## a-Zr–Ta–Lu–O (20.4 at.% Zr, 9.9 at.% Ta, 1.6 at.% Lu and 68.1 at.% O)
ML-r2SCAN with HSE06's shift results
remark: a learned potential made the glass; this method failed a lab check
predicted band gap energy by the Tauc method: 4.87 eV

## Mg3Au on amorphous HfO2
ML-r2SCAN results
remark: a learned potential made the glass
unrelaxed W_ad: 1.98 J m-2

## K2AlP2S7 in C2/m
ML-r2SCAN+rVV10 results
predicted bandgap energy: 2.66 eV

## Mg4Mo9Pt3 in Cm
ML-r2SCAN results
bulk resistivity at room temperature: 50 μΩ cm

## (0001)-oriented CaNbF6 surface in R-3m, from the bulk band edges
ML-HSE06 results
ionisation energy: 6.09 eV

## La2WO6 in C2/c
ML-PBEsol+U results
remark: without LO-TO splitting
top zone-centre optical mode: 871 cm⁻¹

## a-WH (atomic ratio W:H = 37:63, ρ = 2.296 g/cm³)
ML-r2SCAN+rVV10 results
remark: a learned potential made the glass
formation energy E_f: 0.26 eV atom⁻¹

## CoPt11Rh2Au in C2/m
ML-r2SCAN results
predicted bandgap energy: 0.00 eV

## Cr3MnPt12 in Amm2
ML-r2SCAN results
ħω_p: 3.62 eV

## P-3m1 SrMg2As2(10-11) deposited on F-43m BAs(110)
ML-r2SCAN+rVV10 results
remark: this method failed a lab check
work of interfacial separation: 0.45 J m-2

## Na3SiSbS5 in Pmc2_1
ML-r2SCAN results
compression modulus: 27.1 GPa

## (311)-oriented orthorhombic Cu8SiSe6 surface
ML-r2SCAN results
ionisation energy: 5.02 eV

## NdAuAl3 in I4mm, (112) surface
ML-r2SCAN results
E_ad of O using r²SCAN: -2.18 eV

## Tl3MnO4 in Pm
ML-r2SCAN+U results
formation enthalpy: -1.23 eV atom⁻¹

## Fmmm Cs2P3(100) deposited on P2_13 FeSi(110)
ML-r2SCAN+rVV10 results
remark: this method failed a lab check
work of interfacial separation: 1.05 J m-2

## As4H12Si in Pnma
ML-r2SCAN+rVV10 results
hole effective mass m_h*: 2.11 m0

## CaV3O7 in Pmmn, Va_V (q = 0), V-rich
ML-r2SCAN+U results
formation energy: 5.88 eV

## SrLa3Zr8Tl3PbS24 in R3
ML-r2SCAN results
optical dielectric constant calculated with r2SCAN: 7.31

## NiGeSi2O7 in P1
ML-r2SCAN+U+rVV10 results
remark: without LO-TO splitting
top zone-centre optical mode: 1092 cm⁻¹

## Ta2TiTc3 in R-3m, Va_Ti (q = 0), Ti-rich
ML-r2SCAN results
formation energy: 4.00 eV

## IrCr on a SiO2 substrate
ML-r2SCAN results
remark: a learned potential made the glass; this method failed a lab check
effective gate work function φ_m,eff: 4.46 eV

## Ba2YZnGa4Ni4 in R3m
ML-r2SCAN results
modulus of elasticity in shear: 24.8 GPa

## monolayer HfS2 supported on In(001)
ML-r2SCAN+rVV10 results
work per unit area to rigidly separate the interface: 0.45 J m-2

## SnSb2Se5 in P1
ML-r2SCAN results
optical dielectric constant calculated with r2SCAN: 7.85

## Fd-3m LaRu2(111)/F-43m ZnS(110)
ML-r2SCAN+rVV10 with HSE06 band edges results
remark: this method failed a lab check
n-type Schottky barrier height: 1.15 eV

## Pnma Cs2S(001) on Cc Ga2Se3(010)
ML-r2SCAN+rVV10 results
remark: this method failed a lab check
work of interfacial separation: 0.68 J m-2

## CoFeNbW amorphous alloy (atomic ratio Co:Fe:Nb:W = 50:32:14:4)
ML-r2SCAN results
remark: a learned potential made the glass
mass per unit volume: 9.06 g/cm3

## W(110)/GaPO4(01−12) (berlinite type) stack
ML-r2SCAN+rVV10 with HSE06 band edges results
n-type Schottky barrier height: 2.50 eV

## (110)-oriented Ca5MgO6 surface in C2/m
ML-r2SCAN results
ionisation energy: 4.11 eV

## Ca/AlGaN2(10-10) Schottky junction
ML-r2SCAN results
specific interfacial energy: -0.27 J m-2

## amorphous Si77Mg23 oxide
an ML model of a learned potential results
density (d): 2.32 g/cm3

## (0001)-oriented Li2Cu3Si surface in R-3m
ML-r2SCAN results
E_vac − E_F: 3.54 eV